These calculated values have been blurred a little, so none is exact

formula; case; theory; fixed-charge binding energy for Al_Hf(-1) + H_i(+1) → Al_Hf–H_i(0) [eV]
ferroelectric orthorhombic HfO2; Al on Hf's site next to interstitial H; approximate HSE06; 0.86